Compound; Symmetry; Case; Theory; Remark; Result
BiAl2Se4; P4/nnc; F on Se's site, in the growth that favours it most; ML-r2SCAN+rVV10 with HSE06 band edges; further charges may be stable; formation energy with Fermi level in mid gap 1.4 eV
LaScPo₃; Cmcm; Scᵢ center, Δμ at the growth limit of lowest defect ΔH_f; ML-r2SCAN+rVV10 with HSE06 band edges; further charges may be stable; formation energy with Fermi level in mid gap 1.3 eV
AgIrGa₂Se₄; P-6m2; V_Ag center, Δμ at the growth limit of lowest defect ΔH_f; ML-r2SCAN with HSE06 band edges; further charges may be stable; formation energy with Fermi level in mid gap -0.1 eV
LaY7O12; C2/c; Tb on Y's site, in the growth that favours it most; ML-r2SCAN with HSE06 band edges; further charges may be stable; formation energy with Fermi level in mid gap 0.0 eV
Ge(TeO₃)₂; P2₁/c; Teᵢ center, Δμ at the growth limit of lowest defect ΔH_f; ML-r2SCAN with HSE06 band edges; further charges may be stable; formation energy with Fermi level in mid gap 3.1 eV
BaTeO₃; P2₁/m; Hᵢ center, Δμ at the growth limit of lowest defect ΔH_f; ML-r2SCAN with HSE06 band edges; further charges may be stable; formation energy with Fermi level in mid gap 0.5 eV
Sr₂In₂O₅; C2/m; La_Sr center, Δμ at the growth limit of lowest defect ΔH_f; ML-r2SCAN with HSE06 band edges; further charges may be stable; formation energy with Fermi level in mid gap -0.8 eV
Sc₁₁Nb₃O₂₄; P1; N_O center; an ML model of the study of a defect (r2SCAN, against HSE06's band edges); further charges may be stable; defect's formation energy in mid-gap, under the growth that favours it 1.8 eV
GaSe; R-3m; F_Se center, Δμ at the growth limit of lowest defect ΔH_f; ML-r2SCAN+rVV10 with HSE06 band edges; further charges may be stable; formation energy with Fermi level in mid gap 1.6 eV
Zn₂Ge₂As₃P; C2; Hᵢ center, Δμ at the growth limit of lowest defect ΔH_f; ML-r2SCAN with HSE06 band edges; further charges may be stable; formation energy with Fermi level in mid gap 1.8 eV
Zn(N₃)₂; P2₁/c; Ge_N center; an ML model of the study of a defect (r2SCAN+rVV10, against HSE06's band edges); further charges may be stable; defect's formation energy in mid-gap, under the growth that favours it 3.5 eV
MgCd2ZnSe4; I-4; Al on Zn's site; an ML model of the study of a defect (r2SCAN+rVV10, against HSE06's band edges, with one trapped carrier's self-interaction removed); further charges may be stable; defect's formation energy in mid-gap, under the growth that favours it -0.6 eV